Estimated by a model fitted to DFT

Crystal & Method & Remark & Interface separation energy [J m-2] \\
\hline
tetragonal molybdenum disilicide (001) grown on tetragonal Ba$_2$ZrS$_4$ (001) & ML-predicted r2SCAN+rVV10 & this method failed a lab check: work of separation & 0.9 \\
cubic lanthanum tristannide (110) grown on cubic copper (110) & ML-predicted r2SCAN+rVV10 & - & 2.2 \\
R32 Ni3Se2(10-11) on R-3m Sb(01-15) & ML-predicted r2SCAN+rVV10 & - & 0.7 \\
Fm-3m Pb(110) on Fd-3m TiW(110) [bcc (110)] & ML-predicted r2SCAN+rVV10 & - & 2.2 \\
tetragonal NbGa$_3$ (101) grown on tetragonal tin (100) & ML-predicted r2SCAN+rVV10 & - & 1.8 \\
cubic silver (110) grown on cubic NdCd (110) & ML-predicted r2SCAN+rVV10 & - & 2 \\
R-3m RbTbS2(10-14) on I41/amd TbVO4(100) & ML-predicted r2SCAN+rVV10 & - & 0.6 \\
monoclinic tricalcium tungstate (010) grown on tetragonal BST50 (100) [perovskite (110)] & ML-predicted r2SCAN+rVV10 & - & 1.7 \\
orthorhombic Pb$_2$OClF (010) grown on cubic chromium nitride (100) & ML-predicted r2SCAN+rVV10 & - & 0.7 \\
tetragonal diplatinum silicide (100) grown on rhombohedral NaRhO$_2$ (10$\bar{1}$4) & ML-predicted r2SCAN+rVV10 & this method failed a lab check: work of separation & 1.6 \\
cubic YIr$_2$ (100) grown on tetragonal zinc germanium phosphide (100) & ML-predicted r2SCAN+rVV10 & this method failed a lab check: work of separation & 3.6 \\
P63/mmc NbSe2(0001) on Pnnm FeAs2(001) & ML-predicted r2SCAN+rVV10 & this method failed a lab check: work of separation & 1.2 \\
cubic PtIn$_2$ (111) grown on orthorhombic nickel diantimonide (010) & ML-predicted r2SCAN+rVV10 & - & 1.4 \\
tetragonal barium hydride chloride (001) grown on rhombohedral Ga$_3$PO$_7$ (11$\bar{2}$0) & ML-predicted r2SCAN+rVV10 & - & 1.3 \\
Pm-3m K3OI(100) on R-3m Sb2Te3(0001) & ML-predicted r2SCAN+rVV10 & - & 0.6 \\
cubic TiIr$_3$ (100) grown on tetragonal tetrapalladium sulfide (110) & ML-predicted r2SCAN+rVV10 & - & 5 \\
orthorhombic dinickel germanide (001) grown on cubic scandium dodecaboride (110) & ML-predicted r2SCAN+rVV10 & - & 4.4 \\
rhombohedral boron subphosphide (10$\bar{1}$1) grown on orthorhombic bismuth indate (010) & ML-predicted r2SCAN+rVV10 & - & 2.9 \\
cubic niobium carbide (100) grown on orthorhombic nickel monoboride (010) & ML-predicted r2SCAN+rVV10 & - & 2.3 \\
cubic scandium arsenide (100) grown on trigonal AgScSe$_2$ (10$\bar{1}$2) & ML-predicted r2SCAN+rVV10 & this method failed a lab check: work of separation & 1 \\
F-43m LiAlGe(110) on I-42d CuInSe2(103) & ML-predicted r2SCAN+rVV10 & - & 1.2 \\
tetragonal Sr$_2$Nb$_5$O$_9$ (001) grown on cubic barium zirconate (100) & ML-predicted r2SCAN+rVV10 & this method failed a lab check: work of separation & 2.7 \\
hexagonal thulium (0001) grown on tetragonal SrNb$_4$O$_6$ (001) & ML-predicted r2SCAN+rVV10 & - & 2.5 \\
Fm-3m Ag(111) on Fm-3m LaSb(100) & ML-predicted r2SCAN+rVV10 & - & 1.3 \\